ML estimates for possibly hypothetical materials (not simulated directly)

crystal  space group  theory  Debye sound velocity v<sub>D</sub> [km s⁻¹]
ordered In<sub>3</sub>CuSn<sub>0.5</sub>Ge<sub>0.5</sub>S<sub>7</sub>  F-43m  ML-r2SCAN  2.78
Y5Pd4Si6  Immm  ML-r2SCAN  3.74
Ba1 Ca2 Co1 Nd1  P4/mmm  ML-r2SCAN  2.22
Mg5 S6 V1  C2/m  ML-r2SCAN+U  4.95
Ga1 Ir3 Mg2  P6<sub>3</sub>/mmc  ML-r2SCAN  2.47
Cu2 Fe2 Ga1 Ru1 Ti2  P-4m2  ML-r2SCAN  3.21
In1 O24 P6 W3  P1  ML-r2SCAN+U  3.15
Ca3 Ga2 Ge6 In4  P-3m1  ML-r2SCAN  2.58
Sb4(BO4)(PO4)3  Cm  ML-r2SCAN  2.69
Ca2 Mg1 Si1  Amm2  ML-r2SCAN  4.05
YIn7  Fm-3m  ML-r2SCAN  1.45
Fe1 Ir12 Mo2 Ru1  P4/mmm  ML-r2SCAN  3.68